Estimated by a model fitted to DFT

## RuS2(100) (Pa-3)/InGaO3(0001) (P63/mmc) interface
estimated r2SCAN+rVV10 results
W_sep: 1.26 J/m²

## WN(10-10) (P-6m2)/CrB(111) (Cmcm) interface
estimated r2SCAN+rVV10 results
W_sep: 2.37 J/m²

## FeB(110) (Pnma)/Nb(100) (Im-3m) interface
estimated r2SCAN+rVV10 results
W_sep: 4.08 J/m²

## Ag(001)–molybdite-type MoO3(100) interface
estimated r2SCAN+rVV10 results
remark: this method failed a lab check: a work of adhesion's change between two substrates
W_sep: 0.86 J/m²

## Pd3Te2(110) (Cmcm)/Ni3N(11-21) (P6322) interface
estimated r2SCAN+rVV10 results
W_sep: 2.44 J/m²

## AuSn(0001) (P63/mmc)/BaAg5(0001) (P6/mmm) interface
estimated r2SCAN+rVV10 results
W_sep: 1.99 J/m²

## Pd2Si(0001) (P-62m)/GaN(111)A (F-43m) interface
estimated r2SCAN+rVV10 results
remark: this method failed a lab check: work of separation
W_sep: 3.38 J/m²

## Co(0001)–ζ-Fe2N-type Mo2C(110) interface
estimated r2SCAN+rVV10 results
remark: this method has passed no lab check, and failed one on pairs that react
W_sep: 3.9 J/m²